glassy Te0.65Ta0.31Ti0.04O2.155 was studied in ML-r2SCAN meta-GGA (remark: a learned potential made the glass), where its estimated band gap including tail states equals 2.63 eV.
Within ML-HSE06 hybrid DFT, glassy Si0.63Ta0.37O2.185 (remark: a learned potential made the glass) is found to have an estimated band gap including tail states of 5.23 eV.
glassy As19Ge38S43 was studied in ML-r2SCAN+D3 (remark: a learned potential made the glass), where its estimated energy gap excluding band tails equals 1.59 eV.
Within ML-r2SCAN+D3, glassy As12Ge10S7Se71 (remark: a learned potential made the glass) is found to have an estimated energy gap excluding band tails of 1.74 eV.
glassy Ge0.55Y0.27Ga0.18O1.775 was studied in ML-HSE06 hybrid DFT (remark: a learned potential made the glass), where its estimated band gap including tail states equals 4.70 eV.
glassy Ge9Se79Si12 was studied in ML-HSE06 hybrid DFT (remark: a learned potential made the glass), where its estimated energy gap excluding band tails equals 2.47 eV.
glassy As39Ga18S43 was studied in ML-HSE06 hybrid DFT (remark: a learned potential made the glass), where its estimated energy gap excluding band tails equals 2.11 eV.
glassy SiScSrOxNy (Si:Sc:Sr = 47:29:24, O:N = 60:40) was studied in ML-HSE06 hybrid DFT (remark: a learned potential made the glass), where its estimated band gap including tail states equals 3.98 eV.
glassy ScSiYLaOxNy (Sc:Si:Y:La = 60:22:13:5, O:N = 80:20) was studied in ML-r2SCAN meta-GGA (remark: a learned potential made the glass), where its estimated band gap including tail states equals 3.25 eV.
Within ML-r2SCAN meta-GGA, amorphous Mg53Si31Al16 oxide (remark: a learned potential made the glass) is found to have an estimated band gap including tail states of 4.08 eV.
amorphous As79La17Mg4 oxide was studied in ML-r2SCAN meta-GGA (remark: a learned potential made the glass), where its estimated band gap including tail states equals 3.41 eV.
Within ML-HSE06 hybrid DFT, glassy SiYScOxNy (Si:Y:Sc = 67:27:6, O:N = 63:37) (remark: a learned potential made the glass) is found to have an estimated band gap including tail states of 4.42 eV.
Within ML-HSE06 hybrid DFT, amorphous Si85La15 oxynitride with 18% N (remark: a learned potential made the glass) is found to have an estimated band gap including tail states of 4.73 eV.
Within ML-r2SCAN meta-GGA, amorphous Si55Sc39Al6 oxynitride with 19% N (remark: a learned potential made the glass) is found to have an estimated band gap including tail states of 3.39 eV.
Within ML-r2SCAN+D3, glassy As38S5Se57 (remark: a learned potential made the glass) is found to have an estimated energy gap excluding band tails of 1.69 eV.
Within ML-HSE06 hybrid DFT, amorphous Si69Sc31 oxide (remark: a learned potential made the glass) is found to have an estimated band gap including tail states of 5.63 eV.